{"formula": "Ag2 Br6 Sn1 Sr1", "sg": "P-4, #81", "xc": "ML-r²SCAN + SOC", "conduction spin splitting coefficient α [eV Å]": 0.1398}
{"formula": "B2 O6 Sr1 Zr1", "sg": "R-3, #148", "xc": "ML-r²SCAN + SOC", "conduction spin splitting coefficient α [eV Å]": 0.0000}
{"formula": "BaSrSc4S8", "sg": "P-1", "xc": "ML-r²SCAN + SOC", "conduction spin splitting coefficient α [eV Å]": 0.0000}
{"formula": "Ag2 O9 Ti4", "sg": "C2/m, #12", "xc": "ML-r²SCAN + SOC", "conduction spin splitting coefficient α [eV Å]": 0.0000}
{"formula": "CaZnSe2", "sg": "Pnma", "xc": "ML-r²SCAN + SOC", "conduction spin splitting coefficient α [eV Å]": 0.0000}
{"formula": "Cs2 Mg1 Pb1 Se1 Te2", "sg": "P63/m, #176", "xc": "ML-r²SCAN + SOC", "conduction spin splitting coefficient α [eV Å]": 0.0000}
{"formula": "RbKLi2O2", "sg": "C2/m", "xc": "ML-r²SCAN + SOC", "conduction spin splitting coefficient α [eV Å]": 0.0000}
{"formula": "Ag3 Cs2 Fr1 P2", "sg": "R-3m, #166", "xc": "ML-r²SCAN + SOC", "conduction spin splitting coefficient α [eV Å]": 0.0000}